Estimated by a model fitted to DFT

When interstitial N in the +1 charge state in tetragonal ZrO2 is calculated with ML-estimated HSE06, the migration enthalpy is 1.63 eV. When Mo interstitial carrying total charge 0 in hafnon, HfSiO4 is calculated with estimated HSE06, the migration barrier is 0.95 eV. We ran ML-predicted HSE06 on the Al_Zr-F_i pair in HfZrO4 (space group Pc) (an ordered alloy) and found that its binding energy evaluated at mid-gap is 0.19 eV. When a complex of W in place of one La atom and a Fe atom at an interstitial site in A-La2O3 is calculated with estimated HSE06 (remark: shallow levels aren't counted), the transition level above valence band (-2/-3) is 4.82 eV. We ran estimated r2SCAN on Se on the P site paired with a P vacancy in the 0 charge state in zinc-blende GaP and found that its kinetic barrier to long-range diffusion is 2.85 eV. When a nearest-neighbor pair of Ti substituting for Al and a Li atom occupying an Al site in alpha-Al2O3 (space group R-3c) is calculated with estimated HSE06, the pair binding energy at total charge -2 is 0.21 eV. When W in interstitial configuration in charge state +6 in bixbyite Sc2O3 is calculated with surrogate r2SCAN, the diffusion barrier is 2.4 eV. We ran ML-estimated hybrid DFT (HSE06) on interstitial Cu next to interstitial vanadium (V, which isn't a vacancy) in C (space group Fd-3m) and found that its binding energy (positive if they attract) (Cu_i(0) + vanadium_i(0) → Cu_i–vanadium_i(0)) is 2.93 eV. We ran estimated HSE06 on a vacant C site and a single Pt atom replacing C side by side in 4H-SiC and found that its binding energy (positive if they attract) (Pt_C(0) + v_C(0) → Pt_C–v_C(0)) is 2.87 eV. When the Be_Si-Zr_Si complex in α-quartz SiO2 is calculated with estimated HSE06, the binding energy (positive if they attract) (Be_Si(+1) + Zr_Si(0) → Be_Si–Zr_Si(+1)) is 0.9 eV. When a single Na interstitial paired with one Lu atom in place of a host Hf atom at nearest-neighbour distance in monoclinic HfO2 is calculated with estimated HSE06, the binding energy (positive if they attract) (between neutral defects) is 5.35 eV. We ran ML-predicted HSE06 on a nearest-neighbor pair of a Ti atom occupying a Ce site and a Cl_O substitution in ceria (CeO2) and found that its fixed-charge binding energy for Cl_O(+1) + Ti_Ce(+2) → Cl_O–Ti_Ce(+3) is 1.01 eV. When the N_O-Se_O complex in bixbyite In2O3 is calculated with ML-estimated HSE06 (remark: shallow levels aren't counted), the +3/+1 transition level relative to the CBM (downward) is 1.44 eV. We ran estimated HSE06 on La substituting for Ti paired with the Ta_Ti substitutional defect at nearest-neighbour distance in rutile TiO2 (remark: shallow levels aren't counted) and found that its transition level above valence band (0/-1) is 3.18 eV. We ran ML-estimated HSE06 on the Se_O-Sn_Ga complex in β-Ga2O3 and found that its energy lowering upon pairing, Se_O(+2) + Sn_Ga(+1) → Se_O–Sn_Ga(+3) is -1.04 eV. When a C_N substitution next to lanthanum in place of one aluminum atom in wurtzite AlN is calculated with ML-estimated HSE06, the binding energy (positive if they attract) (C_N(+4) + La_Al(+1) → C_N–La_Al(+5)) is 1.67 eV.